# Estimates from a network trained on simulations for materials that may not exist (not first-principles results)

ML-r2SCAN meta-GGA gives La3Pt2P4 (space group C2/m) a Poisson ratio of 0.293.
ML-r2SCAN meta-GGA predicts that La2V2As2N (space group I4/mmm, no. 139) has a Poisson ratio of 0.244.
ML-r2SCAN meta-GGA gives HfZr2Pd2Cu2As4 (space group Pm, no. 6) a Poisson ratio of 0.325.
ML-r2SCAN meta-GGA gives the barium tin palladium sulfide Ba4Sn4Pd6S41 (space group Cm, no. 8) a Poisson ratio of 0.279.
ML-r2SCAN meta-GGA gives TiZn3Cu7Ni6Ge (space group P4/mmm, no. 123) a Poisson ratio of 0.343.
ML-r²SCAN+rVV10 gives Cu2AlGeS4 (space group I-42m, no. 121) a Poisson ratio of 0.369.
ML-r²SCAN+rVV10 gives Y5PdTe4 (space group I4/m) a Poisson ratio of 0.280.
ML-r2SCAN meta-GGA gives the Sr-Rh-Cu compound SrRh2Cu (space group R-3m, no. 166) a Poisson ratio of 0.327.
ML-r²SCAN+rVV10 predicts that Tc7H5NdO7S (space group P-1, no. 2) has a Poisson ratio of 0.320.
ML-r2SCAN meta-GGA gives the Ba-Ir-Ga compound Ba2IrGa7 (space group P-4m2, no. 115) a Poisson ratio of 0.303.
ML-r2SCAN meta-GGA gives the Ba-Pt-Zn compound Ba2PtZn2 (space group C2/m, no. 12) a Poisson ratio of 0.339.
ML-r2SCAN meta-GGA predicts that the Au-Sn compound Au3Sn4 (space group C2/m, no. 12) has a Poisson ratio of 0.382.
ML-r²SCAN+U gives SrMgMnF6 (space group P312) a Poisson ratio of 0.329.
ML-r2SCAN meta-GGA predicts that iridium(III) sulfide (space group C2/m, no. 12) has a Poisson ratio of 0.267.
ML-r2SCAN meta-GGA gives the zirconium chromium oxide ZrCr2O8 (space group P-3m1, no. 164) a Poisson ratio of 0.234.
ML-r2SCAN meta-GGA gives the strontium gold silicide Sr5AuSi2 (space group I4/mcm, no. 140) a Poisson ratio of 0.280.
ML-r²SCAN+rVV10 gives RbYGeS4 (space group P21/c, no. 14) a Poisson ratio of 0.256.
ML-r2SCAN meta-GGA gives CaCrCoP2 (space group I-4m2) a Poisson ratio of 0.211.
ML-r2SCAN meta-GGA predicts that Nb16Cd8CuNi7 (space group P4/mmm) has a Poisson ratio of 0.356.
ML-r2SCAN meta-GGA predicts that Er2(TeO3)3 (space group Pnma, no. 62) has a Poisson ratio of 0.221.
ML-r2SCAN meta-GGA gives Sc15Fe3CoIr12Pd3 (space group Cm, no. 8) a Poisson ratio of 0.311.
ML-r²SCAN+rVV10 predicts that Ba3ScPt4 (space group P2/c) has a Poisson ratio of 0.338.
ML-r²SCAN+rVV10 gives Eu3B2S6 (space group C2/c, no. 15) a Poisson ratio of 0.275.
ML-r2SCAN meta-GGA gives Bi2As6SO20 (space group P-43m, no. 215) a Poisson ratio of 0.306.